tetragonal Hf3PdSn4 [P4/mmm], (104) facet by ML-r2SCAN -> ΔE_ads(OOH) at the r²SCAN level 1.96 eV
tetragonal ScPd6Pb [P4/mmm], (001) facet by ML-RPBE -> DFT-RPBE OH adsorption energy 0.49 eV